Task: estimate the ML-r²SCAN result for orthorhombic Mo2SnO8 (Pmn21).
Answer: electronic part of the relative permittivity (εel) 3.7

Task: estimate the ML-r²SCAN result for triclinic Y2CaSi3O10 (P-1).
Answer: electronic part of the relative permittivity (εel) 3.0

Task: estimate the ML-r²SCAN result for tetragonal TaMgBiO6 (P42nm).
Answer: electronic part of the relative permittivity (εel) 5.1

Task: estimate the ML-HSE06 result for ZnPdF6 (R-3).
Answer: electronic part of the relative permittivity (εel) 3.0

Task: estimate the ML-r²SCANh result for trigonal HfCdN2 (P3m1).
Answer: electronic part of the relative permittivity (εel) 7.6

Task: estimate the ML-r²SCAN result for SnTaNbO6 (P-31c).
Answer: electronic part of the relative permittivity (εel) 5.5

Q: What does ML-r²SCAN give for TlPbCl3 (Pnma)?
A: The high-frequency dielectric constant ε∞ (r2SCAN) is 4.3.

Q: What does ML-r²SCAN and r²SCAN+rVV10 give for Nd6Ge3S14 (P3)?
A: The electronic part of the relative permittivity (εel) is 7.3.

Task: estimate the ML-HSE06 result for monoclinic FeTlS2 (C2/m).
Answer: electronic part of the relative permittivity (εel) 7.0

Q: What does ML-r²SCAN+U give for Sr3Sc2Si2TeO11 (P-3m1)?
A: The electronic part of the relative permittivity (εel) is 4.0.

Task: estimate the ML-HSE06 result for trigonal Bi2Mg2Ca (P-3m1).
Answer: electronic part of the relative permittivity (εel) 11

Task: estimate the ML-r²SCAN result for tetragonal MoZr6GdO16 (I422).
Answer: high-frequency dielectric constant ε∞ (r2SCAN) 5.3

Task: estimate the ML-r²SCAN result for cubic Ti3N4 (Fd-3m).
Answer: electronic part of the relative permittivity (εel) 13

Task: estimate the ML-r²SCAN result for Cs2ZnC2 (P-3m1).
Answer: electronic part of the relative permittivity (εel) 4.6

Task: estimate the ML-r²SCAN result for trigonal TaTlSr2O6 (P-3m1).
Answer: electronic part of the relative permittivity (εel) 4.6

Task: estimate the ML-r²SCAN result for monoclinic TiFe2O5 (P21).
Answer: electronic part of the relative permittivity (εel) 6.6

Q: What does ML-r²SCAN give for tetragonal GaTlRb2O4 (I-4)?
A: The high-frequency dielectric constant ε∞ (r2SCAN) is 3.6.

Q: What does ML-r²SCAN+U and HSE06 give for CoTc2O8 (P-3m1)?
A: The electronic part of the relative permittivity (εel) is 3.6.

Task: estimate the ML-r²SCAN result for CsK3Cu12Te8 (Pm).
Answer: high-frequency dielectric constant ε∞ (r2SCAN) 9

Task: estimate the ML-r²SCAN result for CNMoOF5 (Pnma).
Answer: high-frequency dielectric constant ε∞ (r2SCAN) 2.3

Q: What does ML-r²SCAN and r²SCAN+rVV10 give for rhombohedral BiInTe3 (R-3)?
A: The electronic part of the relative permittivity (εel) is 17.

Q: What does ML-HSE06 give for CdSnO3 (Pnma)?
A: The electronic part of the relative permittivity (εel) is 4.3.

Task: estimate the ML-HSE06 result for rhombohedral As2SeS2 (R-3m).
Answer: electronic part of the relative permittivity (εel) 21

Task: estimate the ML-r²SCAN and r²SCAN+rVV10 result for antiperovskite Na3OCl.
Answer: electronic part of the relative permittivity (εel) 2.7